# Estimates from a network trained on simulations for known or invented materials (not simulated directly)

[ML-r2SCAN with HSE06 band edges] NdBiO3 (R3c), Fe on Nd's site, in the growth that favours it most (remark: further charges may be stable): midgap formation energy = 1.4 eV
[ML-r2SCAN+rVV10 with HSE06 band edges] BeP2 (C2/c), Tb on P's site, in the growth that favours it most (remark: further charges may be stable): midgap formation energy = 4.3 eV
[ML-r2SCAN+rVV10 with HSE06 band edges] ordered Na1.5Li0.5GaTe2Se0.75S0.25 (I-4), Te vacancy, in the growth that favours it most (remark: further charges may be stable): midgap formation energy = 1.2 eV
[ML-r2SCAN with HSE06 band edges] Rh2O3(II)-type Ga2O3, Mn substituting for Ga, in the growth that favours it most (remark: further charges may be stable): midgap formation energy = 0.4 eV